{"formula": "I-42d CuGaS2(110) on Cmcm Ta3N5(001)", "xc": "ML-r²SCAN+rVV10", "minimum atom–atom distance between film and substrate [Å]": 1.9}
{"formula": "F-43m Li2AgSb(110) on Fd-3m MgAl2O4(110)", "xc": "ML-r²SCAN+rVV10", "minimum atom–atom distance between film and substrate [Å]": 1.8}
{"formula": "CuSe2(010) [Pnnm] on top of Bi2O2Te(112) [I4/mmm]", "xc": "ML-r²SCAN+rVV10", "minimum atom–atom distance between film and substrate [Å]": 2.9}
{"formula": "Sc2O2S(0001) [P63/mmc] on top of YZn(110) [Pm-3m]", "xc": "ML-r²SCAN+rVV10", "minimum atom–atom distance between film and substrate [Å]": 2.2}
{"formula": "Au(111) [Fm-3m] on top of SnO2(100) [P42/mnm]", "xc": "ML-r²SCAN+rVV10", "minimum atom–atom distance between film and substrate [Å]": 2.3}
{"formula": "Ba3SiO5(001) [I4/mcm] on top of Ti2AlC(0001) [P63/mmc]", "xc": "ML-r²SCAN+rVV10", "minimum atom–atom distance between film and substrate [Å]": 2.0}
{"formula": "LaAlO3(10-14) [R-3c] on top of Bi2Se3O10(110) [C2/c]", "xc": "ML-r²SCAN+rVV10", "minimum atom–atom distance between film and substrate [Å]": 1.9}
{"formula": "Mg3BN3(10-10) [P63/mmc] on top of CoSb3(110) [Im-3]", "xc": "ML-r²SCAN+rVV10", "minimum atom–atom distance between film and substrate [Å]": 1.9}
{"formula": "Ti3Al(0001) [P63/mmc] on top of SrZnF4(112) [I41/a]", "xc": "ML-r²SCAN+rVV10", "minimum atom–atom distance between film and substrate [Å]": 2.0}
{"formula": "BiF3(010) [Pnma] on top of BaTe(100) [Fm-3m]", "xc": "ML-r²SCAN+rVV10", "minimum atom–atom distance between film and substrate [Å]": 2.6}
{"formula": "Mo5Si3(101) [I4/mcm] on top of AlAs(111)A [F-43m]", "xc": "ML-r²SCAN+rVV10", "minimum atom–atom distance between film and substrate [Å]": 2.4}
{"formula": "SrF2(111) [Fm-3m] on top of AlN(10-10) [P63mc]", "xc": "ML-r²SCAN+rVV10", "minimum atom–atom distance between film and substrate [Å]": 1.8}
{"formula": "Gd3BiO3(001) [C2/m] on top of Si(100) [Fd-3m]", "xc": "ML-r²SCAN+rVV10", "minimum atom–atom distance between film and substrate [Å]": 2.0}
{"formula": "C2/m As2Te3(100) on I4/m Nb4N5(001)", "xc": "ML-r²SCAN+rVV10", "minimum atom–atom distance between film and substrate [Å]": 2.8}
{"formula": "GaN(111)A [F-43m] on top of Pd5B2(201) [C2/c]", "xc": "ML-r²SCAN+rVV10", "minimum atom–atom distance between film and substrate [Å]": 1.7}
{"formula": "Al2O3(01-12) [R-3c] on top of In2Se3(10-10) [P61]", "xc": "ML-r²SCAN+rVV10", "minimum atom–atom distance between film and substrate [Å]": 2.1}
{"formula": "P-3m1 HfTe2(0001) on Pmmn RuB2(110)", "xc": "ML-r²SCAN+rVV10", "minimum atom–atom distance between film and substrate [Å]": 2.6}
{"formula": "AgGaTe2(110) [I-42d] on top of CuGaS2(110) [I-42d]", "xc": "ML-r²SCAN+rVV10", "minimum atom–atom distance between film and substrate [Å]": 2.4}
{"formula": "VN(100) [Fm-3m] on top of CdTe(111)B [F-43m]", "xc": "ML-r²SCAN+rVV10", "minimum atom–atom distance between film and substrate [Å]": 2.3}
{"formula": "P63/mmc TaS2(0001) on Fm-3m MgO(100)", "xc": "ML-r²SCAN+rVV10", "minimum atom–atom distance between film and substrate [Å]": 2.9}
{"formula": "AlF3(10-14) [R-3c] on top of Si(100) [Fd-3m], lattice match 2", "xc": "ML-r²SCAN+rVV10", "minimum atom–atom distance between film and substrate [Å]": 1.8}
{"formula": "AlP(110) [F-43m] on top of Sr3Ti2O7(001) [I4/mmm], lattice match 2", "xc": "ML-r²SCAN+rVV10", "minimum atom–atom distance between film and substrate [Å]": 1.8}
{"formula": "TiAl3(001) [I4/mmm] on top of FeNi3(110) [Pm-3m], lattice match 3", "xc": "ML-r²SCAN+rVV10", "minimum atom–atom distance between film and substrate [Å]": 2.3}
{"formula": "FeAs2(010) [Pnnm] on top of AgLaOS(001) [P4/nmm]", "xc": "ML-r²SCAN+rVV10", "minimum atom–atom distance between film and substrate [Å]": 2.6}